Estimated by a model fitted to DFT

Crystal	Space group	System	Method	Remark	Result
tetragonal GeO₂	-	nearest-neighbor Al(Ge)–Te(O) pair	ML-estimated HSE06 hybrid DFT	-	Eb (neutral pair from neutral constituents, energy released on pairing) 1.77 eV
monoclinic HfO₂	P2₁/c, monoclinic	nearest-neighbor Re(Hf)–W(Hf) pair	surrogate HSE06 hybrid DFT	shallow levels aren't counted	(3−/2−) defect level below the bottom of the conduction band 0.4 eV
cubic In₂O₃	-	nearest-neighbor Lu(In)–S(O) pair	ML-HSE06 hybrid DFT	shallow levels aren't counted	(4+/6+) defect level above the top of the valence band 0.67 eV
ordered ferroelectric Hf₀.₅Zr₀.₅O₂	-	Ta diffusing interstitially, q = +2	ML-r2SCAN meta-GGA	-	migration barrier 2.32 eV
4H-SiC	P63mc	As on Si's site next to Be on C's site	surrogate HSE06 hybrid DFT	-	Eb (As(Si)• + Be(C)′ → (As(Si)-Be(C))×, energy released on pairing) 1.52 eV
orthorhombic NiSi	-	Va(Si)-mediated In(Si) diffusion	ML-predicted r2SCAN meta-GGA	-	migration barrier 1.94 eV
Si	Fd-3m	In migration by the interstitial mechanism, diamond-cubic, charge +3	ML-estimated r2SCAN meta-GGA	-	migration barrier 1.22 eV
MgO	Fm-3m	Be on Mg's site next to Na on Mg's site	ML-HSE06 hybrid DFT	shallow levels aren't counted	(−/0) defect level below the bottom of the conduction band 5.57 eV
zircon-type HfSiO₄	-	As diffusing interstitially, q = +5	surrogate r2SCAN meta-GGA	-	migration barrier 1.52 eV
Ga2O3	C2/m	H migration by the interstitial mechanism, β-phase, charge -1	estimated r2SCAN meta-GGA	-	migration barrier 0.99 eV
AlN	-	nearest-neighbor Si(Al)–Zn(Al) pair	ML-HSE06 hybrid DFT	-	Eb (Si(Al)• + Zn(Al)× → (Si(Al)-Zn(Al))•, energy released on pairing) 0.16 eV
ZnO	-	Mo diffusing interstitially, q = +3	ML-estimated r2SCAN meta-GGA	-	migration barrier 1.22 eV
rutile SnO₂	-	vanadium diffusing interstitially, q = +1	ML-predicted r2SCAN meta-GGA	-	migration barrier 0.94 eV
Si2N2O	Cmc21	vacancy of N next to interstitial Ni	ML-predicted HSE06 hybrid DFT	-	Eb (neutral pair from neutral constituents, energy released on pairing) 2.21 eV
bixbyite Sc₂O₃	-	Ge diffusing interstitially, q = 0	estimated r2SCAN meta-GGA	-	migration barrier 0.99 eV
fluorite-type NiSi₂	-	Va(Ni)-mediated Fe(Ni) diffusion	ML-predicted r2SCAN meta-GGA	-	migration barrier 3.88 eV
cubic ZnS	-	nearest-neighbor Sn(Zn)–Va(Zn) pair	ML-HSE06 hybrid DFT	-	Eb (Sn(Zn)•• + Va(Zn)× → (Sn(Zn)-Va(Zn))••, energy released on pairing) 0.64 eV
hexagonal La₂O₃	P3̄m1, trigonal	nearest-neighbor In(La)–Mnᵢ pair	ML-HSE06 hybrid DFT	-	Eb (In(La)× + Mnᵢ•• → (In(La)-Mnᵢ)••, energy released on pairing) 0.66 eV
C	Fd-3m	B on C's site next to interstitial H	ML-predicted HSE06 hybrid DFT	-	Eb (B(C)′ + Hᵢ• → (B(C)-Hᵢ)×, energy released on pairing) 2.07 eV
anatase TiO₂	-	Ni diffusing interstitially, q = +1	ML-HSE06 hybrid DFT	-	migration barrier 0.61 eV
AlAs	-	Va(Al)-mediated Mo(Al) diffusion, q = -2	ML-predicted HSE06 hybrid DFT	-	migration barrier 2.22 eV
monoclinic ZrO₂	-	nearest-neighbor Cd(Zr)–In(Zr) pair	ML-estimated HSE06 hybrid DFT	shallow levels aren't counted	(−/0) defect level below the bottom of the conduction band 4.34 eV
theta-Al2O3	C2/m	Ge on Al's site next to Mg on Al's site	ML-estimated HSE06 hybrid DFT	-	Eb (Ge(Al)• + Mg(Al)× → (Ge(Al)-Mg(Al))•, energy released on pairing) 0.13 eV
CaF₂	Fm3̄m, cubic	nearest-neighbor Hᵢ–Nᵢ pair	ML-estimated HSE06 hybrid DFT	-	Eb (Hᵢ• + Nᵢ′ → (Hᵢ-Nᵢ)×, energy released on pairing) 2.13 eV